| crystal | symmetry | method | static k value |
|---|---|---|---|
| tetragonal FeB3As4 | I41md, No. 109 | ML-r2SCANh | 14.2 |
| monoclinic KSbP2S7 | C2, No. 5 | ML-r2SCAN and HSE06 | 17.1 |
| BaLi2Ca4O12 | P4/nbm | ML-DFT (r2SCAN) | 11.8 |
| Cs2NaTmCl6 | Fm-3m | ML-r2SCAN and r2SCAN+rVV10 | 7.0 |
| Cs4CdSb2Cl12 | R-3m | ML-r2SCAN and r2SCAN+rVV10 | 9.1 |
| tetragonal ordered Mg0.75Cd0.25S | I4/mmm, No. 139 | ML-r2SCAN and r2SCAN+rVV10 | 17.8 |
| monoclinic CeV3O8 | Cm, No. 8 | ML-r2SCAN+U and HSE06 | 20.0 |
| monoclinic CuMo2O7 | C2/c, No. 15 | ML-DFT (r2SCAN) | 10.3 |
| Ra5HfN4F2 | Amm2 | ML-DFT (r2SCAN) | 21.5 |
| trigonal SrSnTeO6 | P-31c, No. 163 | ML-DFT (r2SCAN) | 8.8 |
| orthorhombic Ca2KBiS4 | Fmm2, No. 42 | ML-DFT (r2SCAN) | 26.3 |
| monoclinic ordered Ge0.4375Si0.5625 | Pm, No. 6 | ML-DFT (r2SCAN) | 12.8 |
| hexagonal Mg22Si6AgSb7 | P6322, No. 182 | ML-DFT (r2SCAN) | 28.3 |
| hexagonal Sr5P3F | P63/mcm, No. 193 | ML-r2SCAN and r2SCAN+rVV10 | 30.8 |
| krausite (KFe(SO4)2·H2O) | - | ML-r2SCAN+U and HSE06 | 7.1 |
| orthorhombic ZnIn2SiN4 | Fddd, No. 70 | ML-DFT (r2SCAN) | 13.5 |
| hexagonal Dy3FeGaS7 | P63, No. 173 | ML-r2SCAN and r2SCAN+rVV10 | 16.7 |
| trigonal Hf3V6GaRh3O27 | P312, No. 149 | ML-r2SCAN and HSE06 | 11.7 |
| rhombohedral LuMnBi6PO10 | R3m, No. 160 | ML-hybrid DFT (HSE06) | 27.0 |
| monoclinic Li2MnSnO4 | Pc, No. 7 | ML-PBEsol+U | 7.5 |
| orthorhombic Cs4K2Rb9Sc2In5As12 | P212121, No. 19 | ML-r2SCAN and r2SCAN+rVV10 | 11.8 |
| orthorhombic Ag3TlO2 | Pnma, No. 62 | ML-DFT (r2SCAN) | 16.4 |
| tetragonal InTiNbO6 | P42nm, No. 102 | ML-hybrid DFT (HSE06) | 61.0 |
| monoclinic Zn2Fe3As6P4 | P21, No. 4 | ML-r2SCAN and r2SCAN+rVV10 | 25.3 |
| Be2In2S5 | P21 | ML-DFT (r2SCAN) | 9.6 |
| monoclinic CsBiO2 | C2/c, No. 15 | ML-DFT (r2SCAN) | 11.2 |
| triclinic Ba6Si7Te6Se9S | P-1, No. 2 | ML-r2SCAN and r2SCAN+rVV10 | 11.1 |
| hexagonal ordered Y2CSe0.5S0.5 | P-6m2, No. 187 | ML-r2SCANh | 39.4 |
| tetragonal Y3VO6 | P42/nmc, No. 137 | ML-PBEsol+U | 17.4 |
| tetragonal Ba2LaCu2TaO8 | P4/mmm, No. 123 | ML-r2SCAN and HSE06 | 33.8 |
| DyCuW2O8 | P-1 | ML-DFT (r2SCAN) | 16.3 |
| triclinic CsMoH3 | P-1, No. 2 | ML-hybrid DFT (HSE06) | 8.5 |